Estimated by a model fitted to DFT

- Fm-3m CaO(100) on P-3m1 Pr2O2Se(0001): estimated r²SCAN+rVV10 work of separation 0.9 J m-2
- Cu2ZnSnSe4(100)/LiCoO2(10-14): estimated r²SCAN+rVV10 work of separation 0.35 J m-2